Estimates, from a fitted model

Columns: ML-estimated band gap energy [eV]; ML-estimated shear modulus [GPa]; ML-estimated dielectric constant; ML-estimated melting point [K]; ML-estimated bulk modulus [gigapascals]
Cs0.95K0.05TmCdTe3 (Cmcm) = 1.79 12 12 1331 19.4
Al4H2O9Sr2 = 6.23 60 9 1593 96
InP0.87Sb0.13 = 1.04 31 14 1164 65
Na4NbAl3O9 = 4.81 45 9 1501 79
BaBiS3 = 1.27 23 45 1282 41.2
B0.98Mn0.02N = 4.88 190 6.3 1894 226
Ag3NbS3Se = 2.23 13 5.6 1124 26.5
BiOCl0.16Br0.84 = 2.75 23 46 887 45.2